According to ML-r2SCAN+U, Ba4Mn3O7(BO3) in Amm2 has a highest longitudinal phonon frequency at gamma of 1265 cm-1.

According to ML-r2SCAN+rVV10, Sr7CdN3 in P3m1 has a volume of 30.0 Å³/atom.

At the ML-r2SCAN shifted to the HSE06 gap level, Sc2(TeO3)3 in P63/m shows a refractive index at long wavelengths of 1.88.

At the ML-r2SCAN level, Zr3Pd2Zn9 in Immm shows a sunlight absorbed by an opaque piece of 40.3 %.

At the ML-r2SCAN level, ReMnGe2 in P21/c shows a largest atomic moment of 3.28 μB.

At the ML-r2SCAN+U shifted to the HSE06 gap level, KMnTl2NiF12 in Cm shows a birefringence at long wavelengths of 0.060.

At the ML-r2SCAN+rVV10 level, SiHKN2 in R-3m shows a density of 2.45 g/cm³.

According to ML-r2SCAN, Zr2Ni2Ga in Cmcm has an interband ε2 (1.5 eV) of 26.5.

According to ML-r2SCAN, AlNiPt in P63/mmc has a reflectance (dip in reflectance) of 46.1 %.

According to ML-r2SCAN+U, Li2Ca3Si7Ni3O21 in P31m has a magnetisation of 0.024 T.

According to ML-r2SCAN, Zn4Co7Ni3Ge6 in C2/m has an interband ε2 (5 eV) of 11.4.

According to ML-r2SCAN, AgNbTe2 in P63/mmc has an elastic constant (C13) of 42 GPa.

At the ML-r2SCAN level, Pt5Al3 in Cmmm shows a mean interband ε2 from 800 to 2500 nm of 28.6.

According to ML-r2SCAN, AlAsO3 in R3m has a largest longitudinal e of 1.20 C/m².

According to ML-r2SCAN, Co15IrPt56 in P-31m has an interband ε2 (0.75 eV) of 79.

According to ML-r2SCAN, ThNF in P4/nmm (temperature: 300 K) has a median free path (heat carriers) of 18.2 nm.

At the ML-r2SCAN+rVV10 shifted to the HSE06 gap level, C9H14AgSe5S3 in P63/m shows a refractive index at long wavelengths of 2.26.

According to ML-r2SCAN + spin-orbit coupling, KAg2NbSe4 in Ama2 has a conduction spin splitting of 1.7 meV.

At the ML-r2SCAN+rVV10 level, Sr3PtN in P21/m shows a formation energy with spin-orbit coupling of -0.67 eV/atom.

According to ML-r2SCAN+rVV10 and r2SCAN, Ca5Se4S in Immm has a mean longitudinal polar phonon of 34.8 meV.

At the ML-r2SCAN + spin-orbit coupling level, Te8MoAuO20 in P3m1 shows a conduction spin splitting coefficient α of 0.1393 eV Å.

According to ML-r2SCAN+rVV10, CuInGe2P4 in Pc has a net moment of 0.000 μB/atom.

At the ML-r2SCAN level, Ti13C12Bi in P3m1 shows a volume of 11.2 Å³/atom.

At the ML-r2SCAN+rVV10 level, CsRbMoS4 in P21/m (temperature: 300 K) shows a median speed (heat carriers) of 1.46 km/s.

According to ML-r2SCAN, Y2Pd4CuAs3 in P-4m2 has a density of 8.22 g/cm³.

At the ML-r2SCAN level, Ca2IrGaC in P4/mmm shows an elastic constant (C13) of 32 GPa.

At the ML-r2SCAN+U level, Cs2MnBr4 in Pnma shows a distance to the next valence band of its spin of 0.003 eV.

According to ML-r2SCAN, ScGa3(AlO3)4 in R32 has a bulk over shear modulus of 1.98.

At the ML-PBEsol level, SrCo3Be2 in P6/mmm shows a net moment of 0.466 μB/atom.

At the ML-r2SCAN+rVV10 level, TeGe2As2 in P42mc (at 300 K) shows a four phonon percent of heat carrying phonons scattering of 10.9.

According to ML-r2SCAN, KIO3 in R3c has a mean longitudinal polar phonon of 33.2 meV.

According to ML-r2SCAN, Nd3TiMnSe4 in P-4 has a permittivity at 633 nm (ε1) of 2.7.